Surrogate-model predictions for possibly hypothetical materials.

According to ML-HSE06 + SOC, the AlAs/In0.25Al0.75As0.25P0.75 heterojunction, strained to GaAs (001) (remark: this method failed a lab check) has a hole barrier from the first layer into the second of 0.17 eV.